# Estimates from a network trained on simulations for known or invented materials (not calculations)

With ML-HSE06 with spin–orbit coupling, we obtain for the junction between Cd<sub>0.0625</sub>Mg<sub>0.9375</sub>S<sub>0.75</sub>Te<sub>0.25</sub> and In<sub>0.5</sub>Al<sub>0.5</sub>P, coherently strained to (001)-oriented AlAs (remark: this method failed a lab check) a hole barrier from the first layer into the second of -0.40 eV. With ML-r²SCAN, we obtain for Sr<sub>7</sub>Pu(FeO<sub>3</sub>)<sub>6</sub> (R-3) (at 300 kelvin) an isotopically pure lattice thermal conductivity of 1.99 W/(m K). With ML-r²SCAN, we obtain for glassy InSiZnO<sub>x</sub> (In:Si:Zn = 62:19:19) (remark: a learned potential made the glass) a static dielectric constant of 13.2. With ML-HSE, we obtain for a niobium-for-hafnium substitution in Y<sub>2</sub>Hf<sub>2</sub>O<sub>5</sub>Se<sub>2</sub> (I4/mmm) (remark: further charges may be stable) a transition level above valence band (+1/0) of 1.43 eV. With ML-r2SCAN+rVV10 with HSE06 band edges, we obtain for a RbSmO<sub>2</sub>(10-14)/Ag<sub>2</sub>ZnSnS<sub>4</sub>(001) heterostructure (remark: 4f levels left out) a valence offset (film less substrate) of -0.79 eV. With ML-r²SCAN, we obtain for a neutral vacancy on the oxygen sublattice in TlV<sub>4</sub>O<sub>10</sub> (Cmcm) (under oxygen-rich conditions) a formation energy of 2.92 eV. Calculations on BL HfZrS<sub>6</sub> with ML-r2SCAN+rVV10 (remark: this method failed a lab check) yield a work of separation of 0.325 J/m². With ML-r²SCAN, we obtain for Er<sub>2</sub>Ni<sub>2</sub>GeO<sub>7</sub> (P-42<sub>1</sub>m) a mean lattice thermal conductivity with one isotope of each element at 300 K by the Boltzmann equation in r2SCAN of 2.10 W/(m K). Calculations on Ga(010) bonded to zircon-type ZrSiO<sub>4</sub>(100) with ML-r2SCAN+rVV10 (remark: this method failed a lab check) yield a work of separation of 0.75 J/m². With ML-r²SCAN, we obtain for the (0001) surface of Mg3Ni2Bi3Pb (P-3m1) a work function of 3.90 eV. Calculations on a Ca<sub>2</sub>Zn<sub>3</sub>(010) slab (Cmce) with ML-r²SCAN yield an adsorption energy of OH by r2SCAN of -2.11 eV. Calculations on the (102) surface of InO(OH) (Pmn21) (from the bulk band edges) with ML-r²SCAN yield an ionization potential of 6.82 eV.